# Surrogate-model predictions for possibly hypothetical materials (not first-principles results)

We ran ML-r2SCAN with HSE06 band edges on Ti3AlC2 on top of F-terminated diamond (001) (remark: this method failed a lab check) and found that its Schottky barrier to the conduction band is 1.1 eV.

We ran ML-r2SCAN with HSE06 band edges on VAu2 on top of Ga2AsSb (001) (remark: this method failed a lab check) and found that its Schottky barrier to the conduction band is 0.2 eV.

When TiSb2 on top of Si (001), with segregated Hf is calculated with ML-r2SCAN with HSE06 band edges (remark: this method failed a lab check), the Schottky barrier to the conduction band is 0.3 eV.

When Mg2La on top of Ga2AsP (001) is calculated with ML-r2SCAN with HSE06 band edges (remark: this method failed a lab check), the Schottky barrier to the conduction band is 0.8 eV.

When TiCu on top of α-Ga2O3 (0001) is calculated with ML-r2SCAN with HSE06 band edges (remark: this method failed a lab check), the Schottky barrier to the conduction band is 0.0 eV.

We ran ML-r2SCAN with HSE06 band edges on ReO3 on top of Ge (111) (remark: this method failed a lab check) and found that its Schottky barrier to the conduction band is 0.5 eV.

When TiTe on top of Ge (111) is calculated with ML-r2SCAN with HSE06 band edges (remark: this method failed a lab check), the Schottky barrier to the conduction band is 0.5 eV.

We ran ML-r2SCAN with HSE06 band edges on PtTe2 on AlN(10-10) (remark: this method failed a lab check) and found that its Schottky barrier to the conduction band is 2.8 eV.

We ran ML-r2SCAN with HSE06 band edges on HfRu on SiGe(001) (remark: this method failed a lab check) and found that its Schottky barrier to the conduction band is 0.6 eV.

When Sc3FeC4 on top of AlGaN2 (000-1) is calculated with ML-r2SCAN with HSE06 band edges (remark: this method failed a lab check), the Schottky barrier to the conduction band is 1.5 eV.

When W on top of 4H-SiC (000-1) is calculated with ML-r2SCAN with HSE06 band edges (remark: this method failed a lab check), the Schottky barrier to the conduction band is 1.3 eV.

When NiBi2 on top of SiGe (110) is calculated with ML-r2SCAN with HSE06 band edges (remark: this method failed a lab check), the Schottky barrier to the conduction band is 0.8 eV.

When SrSi on top of AlP (001) is calculated with ML-r2SCAN with HSE06 band edges (remark: this method failed a lab check), the Schottky barrier to the conduction band is 0.5 eV.

We ran ML-r2SCAN with HSE06 band edges on Pt3Pb on top of O-terminated diamond (110) (remark: this method failed a lab check) and found that its Schottky barrier to the conduction band is 3.1 eV.

We ran ML-r2SCAN with HSE06 band edges on W5Si3 on top of GaN (10-10) (remark: this method failed a lab check) and found that its Schottky barrier to the conduction band is 0.7 eV.

We ran ML-r2SCAN with HSE06 band edges on ZrPd3 on CdSe(0001) (remark: this method failed a lab check) and found that its Schottky barrier to the conduction band is -0.3 eV.

We ran ML-r2SCAN with HSE06 band edges on La3In on top of β-Ga2O3 (100) (remark: this method failed a lab check) and found that its Schottky barrier to the conduction band is 0.1 eV.

When VRh on top of c-BN (110) is calculated with ML-r2SCAN with HSE06 band edges (remark: this method failed a lab check), the Schottky barrier to the conduction band is 3.1 eV.

We ran ML-r2SCAN with HSE06 band edges on PtSn on top of GaP (001) (remark: this method failed a lab check) and found that its Schottky barrier to the conduction band is 1.3 eV.

We ran ML-r2SCAN with HSE06 band edges on Y2In on Ge(110) (remark: this method failed a lab check) and found that its Schottky barrier to the conduction band is 0.5 eV.

We ran ML-r2SCAN with HSE06 band edges on W5Si3 on top of O-terminated diamond (001) (remark: this method failed a lab check) and found that its Schottky barrier to the conduction band is 3.1 eV.

We ran ML-r2SCAN with HSE06 band edges on MnB on top of β-Ga2O3 (001) (remark: this method failed a lab check) and found that its Schottky barrier to the conduction band is 0.5 eV.

We ran ML-r2SCAN with HSE06 band edges on Y2C on top of GaAs (001) (remark: this method failed a lab check) and found that its Schottky barrier to the conduction band is 0.2 eV.

When MoPt2Si3 on top of 3C-SiC (001) is calculated with ML-r2SCAN with HSE06 band edges (remark: this method failed a lab check), the Schottky barrier to the conduction band is 0.5 eV.

We ran ML-r2SCAN with HSE06 band edges on Ni2In3 on c-BN(001) (remark: this method failed a lab check) and found that its Schottky barrier to the conduction band is 3.2 eV.

When ScCu on top of AlGaN2 (000-1) is calculated with ML-r2SCAN with HSE06 band edges (remark: this method failed a lab check), the Schottky barrier to the conduction band is 1.2 eV.

We ran ML-r2SCAN with HSE06 band edges on TaB2 on top of diamond (111) (remark: this method failed a lab check) and found that its Schottky barrier to the conduction band is 4.4 eV.

When ScGa2 on top of GaP (110) is calculated with ML-r2SCAN with HSE06 band edges (remark: this method failed a lab check), the Schottky barrier to the conduction band is 1.1 eV.

We ran ML-r2SCAN with HSE06 band edges on TiZn2 on top of ZnO (10-10) (remark: this method failed a lab check) and found that its Schottky barrier to the conduction band is -0.3 eV.

When ScGa on top of Ge (110) is calculated with ML-r2SCAN with HSE06 band edges (remark: this method failed a lab check), the Schottky barrier to the conduction band is 0.4 eV.

When Zr3Au on top of diamond (111) is calculated with ML-r2SCAN with HSE06 band edges (remark: this method failed a lab check), the Schottky barrier to the conduction band is 4.0 eV.

We ran ML-r2SCAN with HSE06 band edges on Ti5Sn3 on top of InP (001) (remark: this method failed a lab check) and found that its Schottky barrier to the conduction band is 0.4 eV.